Values estimated by a neural network for known or invented materials (not first-principles results):

Formula; Symmetry; Theory; Remark; Result
Sn-Co-Ti-O glass (18 at.% Co, 15 at.% Ti and 8 at.% O, balance Sn, 2.955 g/cc); -; ML-r2SCAN+rVV10; a learned potential made the glass; Young's modulus 109 GPa
amorphous B57Ta22Si21 oxide; -; ML-r²SCAN; a learned potential made the glass; ε(0) 6.1
IrRh₃La₆; R3; ML-r²SCAN; -; estimated band gap 0.0 eV
AuClF₆; P2₁; ML-r2SCAN and r2SCAN+rVV10; -; electronic dielectric constant 2.7
TlZr₂₁Y₃C₇; Pm-3m; ML-r²SCAN; -; estimated band gap 0.0 eV
amorphous Y59In24Ni17; -; ML-r²SCAN; a learned potential made the glass; density 5.6 g/cm3
largely disordered Pb3Si on amorphous ZrO2; -; ML-r²SCAN; "a learned potential made the glass; this method failed a lab check"; effective work function (EWF) 4.0 eV
amorphous As35Ga20Te45; -; ML-HSE06; a learned potential made the glass; estimated bandgap without tail states 1.5 eV